{"compound": "Ta2Sr3O8", "space_group": "#166", "system": "(21-31)-oriented surface, from the bulk band edges", "method": "ML-HSE06", "IP [eV]": 6.65}
{"compound": "As3GeTe2", "space_group": "#160", "system": "(0001)-oriented surface", "method": "ML-r2SCAN+rVV10", "surface energy γ [J/m2]": 0.23}
{"compound": "P-43m Cu3TaTe4(100) on F-43m SiGe(110)", "method": "ML-r2SCAN+rVV10 with HSE06 band edges", "ΔE_v (Cu3TaTe4 relative to SiGe) [eV]": -0.43}
{"compound": "MnSr2Sb2", "space_group": "#62", "system": "(011)-oriented surface, from the bulk band edges", "method": "ML-HSE06", "IP [eV]": 3.55}
{"compound": "Li3PmGe4Au4", "space_group": "#166", "system": "(0001)-oriented surface", "method": "ML-r2SCAN", "surface energy γ [J/m2]": 0.62}
{"compound": "Hf2(CN2)N2", "space_group": "Immm", "method": "ML-r2SCAN", "bulk modulus B_0 [GPa]": 158}
{"compound": "BaTeO3", "space_group": "#160", "system": "(11-20)-oriented surface", "method": "ML-r2SCAN", "IP [eV]": 5.39}
{"compound": "KNaAgSeCl", "space_group": "P41", "method": "ML-r2SCAN+rVV10", "heat of formation [eV/atom]": -1.28}
{"compound": "Zr", "space_group": "P63/mmc", "system": "dilute Au solute", "method": "ML-r2SCAN", "E_sol relative to the pure solute element [eV]": -0.70}
{"compound": "AlGeAsO6", "space_group": "#31", "method": "ML-r2SCAN", "shear modulus [GPa]": 161}
{"compound": "Sc5In4Sn3Au6", "space_group": "Fmm2", "method": "ML-r2SCAN", "shear modulus [GPa]": 38.5}
{"compound": "VCo23O24", "space_group": "#156", "method": "ML-r2SCAN+U", "predicted electronic band gap [eV]": 1.32}
{"compound": "CuLaCa2Sr", "space_group": "#123", "method": "ML-r2SCAN", "Drude plasma energy ħΩ_p [eV]": 2.51}
{"compound": "Pt3Ir2Bi2Be8", "space_group": "#139", "system": "(001)-oriented surface", "method": "ML-r2SCAN", "work function Φ [eV]": 4.17}
{"compound": "Hf3Y4O12", "space_group": "#2", "system": "oxygen interstitial", "method": "ML-r2SCAN with HSE06 band edges", "remark": "further charges may be stable", "(0/+) CTL above the VBM [eV]": 0.89}
{"compound": "amorphous 48WO3-26.8MgO-11.7Ga2O3-13.4SiO2 (mol%)", "method": "ML-r2SCAN+rVV10", "remark": "a learned potential made the glass", "Young's modulus [GPa]": 55}